Calculated results with some random noise added

approximate HSE06 run on 4H-SiC, complex of substitutional Sc on the Si sublattice and Si substituting for C finished: binding energy associated with Sc_Si(0) + Si_C(0) → Sc_Si–Si_C(0) = 0.58 eV
approximate HSE06 run on zinc-blende GaP (space group F-43m), O on P's site next to Te on P's site finished: binding energy (positive if they attract) (O_P(+1) + Te_P(+1) → O_P–Te_P(+2)) = -0.33 eV
approximate HSE06 run on α-quartz SiO2, nearest-neighbour configuration of C on the O sublattice and F at a site normally held by O (remark: C_O–F_O(-1) has rearranged away from the named sites) finished: fixed-charge binding energy (q = -1) = 5.4 eV
approximate HSE06 run on Hf0.5Zr0.5O2 in hafnia's polar orthorhombic form, with Hf and Zr in alternate (001) planes, nearest-neighbor pair of tungsten substituting for hafnium and strontium replacing a hafnium atom finished: pair binding energy at total charge -1 = 0.99 eV
approximate HSE06 run on zinc-blende GaAs (space group F-43m), complex of Cu on the Ga sublattice and Se occupying one As site at nearest-neighbour separation finished: binding energy evaluated at the valence band's top = 0.57 eV
approximate HSE06 run on monoclinic HfO2, lithium interstitial beside strontium on the hafnium site (remark: some electrons of Li_i(-1) may be the host's own) finished: binding energy (positive if they attract) (Fermi level at the conduction band's bottom) = -0.09 eV
approximate HSE06 run on monoclinic ZrO2, Al_Zr substitutional defect as a nearest neighbour of substitutional Sc on the Zr site (remark: the host may rearrange around Al_Zr–Sc_Zr(0)) finished: pair binding energy at total charge 0 = 1.44 eV
approximate HSE06 run on wurtzite AlN (space group P63mc), Be on Al's site next to S on N's site finished: charge-neutral pair binding energy = 5.67 eV
approximate HSE06 run on hafnon (HfSiO4), interstitial hydrogen beside fluorine replacing an oxygen atom finished: defect-pair binding energy for F_O(+1) + H_i(+1) → F_O–H_i(+2) = -0.18 eV